Machine-learning estimates, not calculations

Ge [Fd-3m], Sb migration by the vacancy mechanism, diamond-cubic, on Ge's site, paired with a vacancy of Ge, charge -1 by estimated r2SCAN => migration barrier 1.01 eV
m-hafnia, Ag(Hf)-C(O) pair by ML-estimated HSE06 => E_bind for Ag(Hf)′′′ + C(O)^{••••} ⇌ (Ag(Hf)-C(O))^{•} (isolated defects minus complex) 4.36 eV